La₆Sc₃Cr₃As₄Se₆S₁₈ in P2₁/c, #14 was studied in ML-r²SCAN, where its mh equals 3.4 m_0.
glassy Ge₀.₅₄Si₀.₀₄As₀.₀₇Se₀.₃₅ was studied in an ML model of a learned potential, where its mass density (ρ) equals 4.63 g cm⁻³.
CsNb₆Se₈ in P3̄, #147 was studied in ML-r2SCAN+rVV10, where its modulus of rigidity equals 56 GPa.
La5Sn3C in P63/mcm was studied in ML-r²SCAN, where its enthalpy of formation equals -0.76 eV/atom.
Within ML-r2SCAN+rVV10, cubic NaCl(100) on pyrite CuS₂(100) (remark: this method failed a lab check) is found to have a work per unit area to separate the interface into two free surfaces of 0.27 J/m^2.
Within ML-r²SCAN, an isolated Ga solute atom in bcc chromium metal is found to have a ΔH_sol (elemental solute reference) of -0.15 eV.
Interstitial O in Bi2O2(SeO3) in Aem2 (in the growth that favours it most) was studied in ML-r2SCAN+rVV10 with HSE06 band edges (remark: further charges may be stable), where its formation energy with the Fermi level at midgap equals 0.99 eV.
Within ML-r²SCAN, TiO_x-inserted amorphous SiO₂/HfO₂ at a cation dose of 3.6×10¹⁴ cm⁻² (remark: a learned potential made the glass; this method failed a lab check; the HfO2 is largely crystalline) is found to have a ΔVth of -0.090 V.
Within ML-r²SCAN, a (010)-oriented Y₃InO₆ surface in Cmc2₁, #36 (from the bulk band edges) is found to have a VBM depth below vacuum of 6.97 eV.
Within ML-r2SCAN with HSE06 band edges, O vacancy in CsRb2Li12Sb3O15 in P-1 (remark: further charges may be stable) is found to have a (0/-) level relative to the valence band maximum of 4.33 eV.
crystalline Ru₃W on ZrO₂, with 2 O/nm² at the interface was studied in ML-r²SCAN (remark: a learned potential made the glass; this method failed a lab check), where its gate electrode EWF equals 4.39 eV.
Within an ML model of a dielectric-dependent hybrid+SOC, the junction between β-AlGaO₃ and β-Al₀.₂₅In₀.₅Ga₁.₂₅O₃, coherently strained to (2̄01)-oriented β-Al₀.₇₅Ga₁.₂₅O₃ (remark: this method failed a lab check) is found to have a valence-band edge of β-AlGaO₃ above that of β-Al₀.₂₅In₀.₅Ga₁.₂₅O₃ of -0.63 eV.